Rough figures, taken from calculations and perturbed at random.

Approximate r²SCAN+rVV10 with HSE06 band edges | a Mo$_{0.5}$W$_{0.5}$Te$_2$/MoTe$_2$ heterobilayer | conduction band lineup (Mo$_{0.5}$W$_{0.5}$Te$_2$ measured from MoTe$_2$) | -0.12 eV
Based on approximate r²SCAN+rVV10 with HSE06 band edges, the conduction band lineup (ZrSe$_3$ measured from PtTe$_2$) for a ZrSe$_3$/PtTe$_2$ heterobilayer (remark: unreliable, as it has next to no gap) is estimated at 0.22 eV.
This section concerns a PtSeS/PtSe$_2$ heterobilayer, whose conduction band lineup (PtSeS measured from PtSe$_2$) in approximate r²SCAN+rVV10 with HSE06 band edges is about -0.22 eV.
We report the approximate r²SCAN+rVV10 with HSE06 band edges conduction band lineup (MoS$_2$ measured from HfSe$_2$) for a MoS$_2$/HfSe$_2$ heterobilayer as 0.55 eV.
The approximate r²SCAN+rVV10 with HSE06 band edges prediction for the conduction band lineup (SnS measured from GeS) of a SnS/GeS heterobilayer is about -0.15 eV.
Applied to a Mo$_{0.5}$W$_{0.5}$Te$_2$/WSTe heterobilayer, approximate r²SCAN+rVV10 with HSE06 band edges gives the conduction band lineup (Mo$_{0.5}$W$_{0.5}$Te$_2$ measured from WSTe) as about -0.21 eV.
Modelling a PdS$_2$/HfS$_2$ heterobilayer with approximate r²SCAN+rVV10 with HSE06 band edges, one finds that the conduction band lineup (PdS$_2$ measured from HfS$_2$) is 1.0 eV.
